A fitted model's guesses for known or invented materials

Calculations on the PbTiO3/SrSnxTi1−xO3 (x = 0.75) heterojunction, strained to BaSn0.25Ti0.75O3 (001) with an ML model of a dielectric-dependent hybrid with spin–orbit coupling (remark: this method failed a lab check) yield a CBO (SrSn0.75Ti0.25O3 − PbTiO3) of 1.24 eV. With an ML model of a dielectric-dependent hybrid with spin–orbit coupling, we obtain for the β-AlInxGa1−xO3 (x = 0.25)/β-Al1.25In0.25Ga0.5O3 heterojunction, strained to β-Ga2O3 (010) (remark: this method failed a lab check) a CBO (β-Al1.25In0.25Ga0.5O3 − β-AlIn0.25Ga0.75O3) of 0.13 eV. With an ML model of a dielectric-dependent hybrid with spin–orbit coupling, we obtain for the β-(AlxGa1−x)2O3 (x = 0.75)/β-Al1.25In0.25Ga0.5O3 heterojunction, strained to β-Al0.5Ga1.5O3 (−201) (remark: this method failed a lab check) a CBO (β-Al1.25In0.25Ga0.5O3 − β-Al1.5Ga0.5O3) of -0.47 eV. Calculations on β-Ga2O3/β-Al1.5Ga0.5O3 on β-Al1.25In0.25Ga0.5O3(010) with an ML model of a dielectric-dependent hybrid with spin–orbit coupling (remark: this method failed a lab check) yield a CBO (β-Al1.5Ga0.5O3 − β-Ga2O3) of 1.52 eV. With an ML model of a dielectric-dependent hybrid with spin–orbit coupling, we obtain for the AgTaO3/PbZrxGe1−xO3 (x = 0.25) heterojunction, strained to Y0.5Bi0.5Al0.25Sc0.75O3 (001) (remark: this method failed a lab check) a CBO (PbZr0.25Ge0.75O3 − AgTaO3) of 0.11 eV. With an ML model of a dielectric-dependent hybrid with spin–orbit coupling, we obtain for the LaxBi1−xInO3 (x = 0.5)/NaTaxNb1−xO3 (x = 0.5) heterojunction, strained to CaZrO3 (001) (remark: this method failed a lab check) a CBO (NaTa0.5Nb0.5O3 − La0.5Bi0.5InO3) of -1.09 eV. Calculations on the PbZrxSn1−xO3 (x = 0.75)/KTaxNb1−xO3 (x = 0.25) heterojunction, strained to BiInO3 (001) with an ML model of a dielectric-dependent hybrid with spin–orbit coupling (remark: this method failed a lab check) yield a CBO (KTa0.25Nb0.75O3 − PbZr0.75Sn0.25O3) of -1.23 eV. Calculations on the CaSnO3/YLuO3 heterojunction, strained to K0.5Na0.5Nb0.5Sb0.5O3 (001) with an ML model of a dielectric-dependent hybrid with spin–orbit coupling (remark: this method failed a lab check) yield a CBO (YLuO3 − CaSnO3) of 2.72 eV. Calculations on β-Al0.75In0.5Ga0.75O3/β-Al0.25In0.25Ga1.5O3 on β-Al0.25Ga1.75O3(−201) with an ML model of a dielectric-dependent hybrid with spin–orbit coupling (remark: this method failed a lab check) yield a CBO (β-Al0.25In0.25Ga1.5O3 − β-Al0.75In0.5Ga0.75O3) of -0.07 eV. With an ML model of a dielectric-dependent hybrid with spin–orbit coupling, we obtain for the SrHfxTi1−xO3 (x = 0.75)/Ba0.5Sr0.5Zr0.75Sn0.25O3 heterojunction, strained to KSbO3 (001) (remark: this method failed a lab check) a CBO (Ba0.5Sr0.5Zr0.75Sn0.25O3 − SrHf0.75Ti0.25O3) of 0.89 eV. With an ML model of a dielectric-dependent hybrid with spin–orbit coupling, we obtain for K0.5Na0.5NbO3/BaTi0.75Ge0.25O3 on AgNbO3(001) (remark: this method failed a lab check) a CBO (BaTi0.75Ge0.25O3 − K0.5Na0.5NbO3) of 0.50 eV. With an ML model of a dielectric-dependent hybrid with spin–orbit coupling, we obtain for the β-(InxGa1−x)2O3 (x = 0.25)/β-(AlxGa1−x)2O3 (x = 0.375) heterojunction, strained to β-AlGaO3 (001) (remark: this method failed a lab check) a CBO (β-Al0.75Ga1.25O3 − β-In0.5Ga1.5O3) of 1.14 eV. Calculations on the NaSbO3/NaTaO3 heterojunction, strained to PbHfO3 (001) with an ML model of a dielectric-dependent hybrid with spin–orbit coupling (remark: this method failed a lab check) yield a CBO (NaTaO3 − NaSbO3) of 1.62 eV. With an ML model of a dielectric-dependent hybrid with spin–orbit coupling, we obtain for the β-Al0.5In0.25Ga1.25O3/β-(AlxGa1−x)2O3 (x = 0.625) heterojunction, strained to β-Ga2O3 (001) (remark: this method failed a lab check) a CBO (β-Al1.25Ga0.75O3 − β-Al0.5In0.25Ga1.25O3) of 0.90 eV. With an ML model of a dielectric-dependent hybrid with spin–orbit coupling, we obtain for the KxNa1−xTaO3 (x = 0.5)/YInO3 heterojunction, strained to LSAT (001) (remark: this method failed a lab check) a CBO (YInO3 − K0.5Na0.5TaO3) of 1.36 eV. Calculations on the LaGaxY1−xO3 (x = 0.25)/LaInS3 heterojunction, strained to LaScO3 (001) with an ML model of a dielectric-dependent hybrid with spin–orbit coupling (remark: this method failed a lab check) yield a CBO (LaInS3 − LaGa0.25Y0.75O3) of -2.13 eV.